Estimated by a model fitted to DFT

| Compound | Theory | Remark | Ideal work of separation [J m-2] |
|---|---|---|---|
| orthorhombic Ti6Ge5(010) on top of orthorhombic dicesium trisulfide (010) | estimated r2SCAN+rVV10 | this method failed a lab check: work of separation | 0.79 |
| tetragonal calcium molybdate (101) on top of tetragonal rubidium tetrafluoroaluminate (100) | estimated r2SCAN+rVV10 | - | 0.77 |
| cubic Co2MnGa(110) on top of cubic Sc4C3(110) | estimated r2SCAN+rVV10 | this method failed a lab check: work of separation | 2.94 |
| calcium carbonate (10−14)–lead(001) interface | estimated r2SCAN+rVV10 | this method failed a lab check: a work of adhesion's change between two substrates | 0.33 |
| cubic lanthanum monosulfide (100) on top of trigonal SrZn2P2(0001) | estimated r2SCAN+rVV10 | this method failed a lab check: work of separation | 0.96 |
| α-Ti3SiC2(0001) on top of hexagonal molybdenum diselenide (0001) | estimated r2SCAN+rVV10 | this method failed a lab check: work of separation | 2.08 |
| Fm-3m Ag(110) on Fm-3m Au(111) | estimated r2SCAN+rVV10 | - | 2.14 |
| B2 PrMg(100) on top of hexagonal Ta2GaC(0001) | estimated r2SCAN+rVV10 | - | 2.98 |
| I41md NbAs(001) on I-42m Cu2CdSiTe4(103) | estimated r2SCAN+rVV10 | this method failed a lab check: work of separation | 2.53 |
| I4/mmm Ba2SnO4(001) on P-62m CaAgAs(10-10) | estimated r2SCAN+rVV10 | - | 1.04 |
| Pnma YScO3(110) on P-3m1 Tm2O2S(0001) | estimated r2SCAN+rVV10 | - | 1.59 |
| I4/mmm Ca4Bi2O(001) on Fm-3m CdO(100) | estimated r2SCAN+rVV10 | - | 1.16 |
| fcc silver(100) on top of rhombohedral RbSmS2(10-14) | estimated r2SCAN+rVV10 | this method failed a lab check: work of separation | 0.84 |
| C15 ScNi2(100) on top of hexagonal Pt2Ge(10-11) | estimated r2SCAN+rVV10 | - | 4.32 |
| cubic LaCd(111) on top of monoclinic hafnium triselenide (001) | estimated r2SCAN+rVV10 | this method failed a lab check: work of separation | 2.13 |
| P-6m2 NbN(10-11) on I4/mmm Ba2ZnN2(101) | estimated r2SCAN+rVV10 | this method failed a lab check: work of separation | 2.06 |
| cubic xenon(100) on top of cubic barium stannate (100) | estimated r2SCAN+rVV10 | - | 0.27 |
| CsCl-type PrCd(111) on top of L12 VIr3(110) | estimated r2SCAN+rVV10 | - | 3.99 |
| cubic BaMoO3(110) on top of cubic nickel monoaluminide (110) | estimated r2SCAN+rVV10 | - | 1.39 |
| tetragonal zirconia-type hafnium oxide (001)–lithium(110) interface | estimated r2SCAN+rVV10 | this method failed a lab check: a work of adhesion's change between two substrates | 1.41 |
| orthorhombic Pd3B(001) on top of cubic lanthanum hafnate (110) | estimated r2SCAN+rVV10 | this method failed a lab check: work of separation | 1.11 |
| Pm-3m ZrIr3(111) on P63/mmc Zn(0001) | estimated r2SCAN+rVV10 | - | 3.09 |
| hexagonal sodium peroxide (10-10) on top of wurtzite copper(I) iodide (11-20) | estimated r2SCAN+rVV10 | - | 0.68 |
| bcc lithium(100) on top of hexagonal PtSb(10-10) | estimated r2SCAN+rVV10 | - | 2.19 |
| tetragonal copper cadmium germanium selenide (103) on top of palmierite-type Ba3P2O8(01-15) | estimated r2SCAN+rVV10 | - | 0.73 |
| hexagonal Hf5Si3(10-10) on top of hexagonal cadmium(0001) | estimated r2SCAN+rVV10 | - | 2.63 |
| hexagonal molybdenum monocarbide (10-10) on top of cubic HfRu(110) | estimated r2SCAN+rVV10 | - | 5.14 |
| A15 Nb3Au(100) on top of cubic magnesium sulfide (100) | estimated r2SCAN+rVV10 | this method failed a lab check: work of separation | 1.48 |
| cubic germanium telluride (110) on top of cubic Li2AgSb(110) | estimated r2SCAN+rVV10 | - | 0.63 |
| hexagonal LaCu2(10-10) on top of hexagonal zinc(10-10) | estimated r2SCAN+rVV10 | - | 2.25 |
| tetragonal InGaP2(100) [zincblende (110)] on top of fluorite calcium fluoride (110) | estimated r2SCAN+rVV10 | - | 0.82 |
| fcc silver(111) on top of cubic iron(II,III) oxide (111) | estimated r2SCAN+rVV10 | - | 2.02 |